Surrogate-model predictions

Formula  Space group  System  Method  Remark  Result
β-Ga2O3  -  C_O-O_i complex  ML-predicted HSE06  shallow levels aren't counted  +2/0 transition level relative to the CBM (downward) 1.14 eV
wurtzite AlN  -  Br at a N site paired with La on the Al site  surrogate HSE06  shallow levels aren't counted  transition level below conduction band (+2/0) 1.33 eV
wurtzite GaN  -  nearest-neighbor pair of a Cr_i interstitial and a cobalt atom at an interstitial site  ML-predicted HSE06  shallow levels aren't counted  ε(+3/+2) measured down from the conduction band edge 2.09 eV
silicon  -  one Fe atom in an interstitial position adjacent to the Si vacancy  ML-HSE06  shallow levels aren't counted  charge transition level (+1/0) below the conduction band minimum 1.02 eV
diamond (C)  -  substitutional Se on the C site and one Nb atom in place of a host C atom on neighbouring sites  estimated HSE06  shallow levels aren't counted  energy of the 0/-1 transition below the conduction band bottom 0.89 eV
monoclinic HfO2  -  nearest-neighbour pair of P substituting for Hf and one Cr atom in an interstitial position  estimated HSE06  shallow levels aren't counted  ε(+3/+2) measured down from the conduction band edge 2.96 eV
rhombohedral LaAlO3  -  complex of one Cu atom in place of a host La atom and one In atom in place of a host La atom at nearest-neighbour separation  ML-estimated HSE06  shallow levels aren't counted  depth of the -1/-2 level below the CBM 3.6 eV
alpha-Al2O3  R-3c  vacant O site and Fe on the Al sublattice side by side  surrogate HSE06  shallow levels aren't counted  energy of the -2/-3 transition below the conduction band bottom 0.29 eV
hexagonal La2O3  -  C_O-Sn_La complex  ML-predicted HSE06  shallow levels aren't counted  charge transition level (-1/-3) below the conduction band minimum 1.07 eV
zinc-blende AlAs  -  Be substituting for Al paired with a Li_Al substitution  ML-HSE06  shallow levels aren't counted  ε(0/-1) measured down from the conduction band edge 1.94 eV
monoclinic ZrO2  P21/c  nearest-neighbour configuration of a single Ba atom replacing Zr and Al substituting for Zr  ML-HSE06  shallow levels aren't counted  distance of the -1/-3 level below the conduction band 2.96 eV